Estimated by a model fitted to DFT

Q: What does ML-estimated r2SCAN+rVV10 give for tetragonal Si<sub>3</sub>Ge(110) [diamond structure (100)] on top of orthorhombic Ag<sub>2</sub>SO<sub>4</sub>(111)?
A: The W<sub>sep</sub> is 1.4 J/m².